Values estimated by a neural network.

According to ML-HSE06, VBiSrO$_{5}$ [Pbca] (remark: without LO-TO splitting) has a maximum zone-center phonon frequency (no LO-TO splitting) of 929 cm⁻¹. At the ML-r²SCAN level, Si$_{3}$N$_{4}$ [C2/m] (remark: without LO-TO splitting) shows a maximum zone-center phonon frequency (no LO-TO splitting) of 1135 cm⁻¹.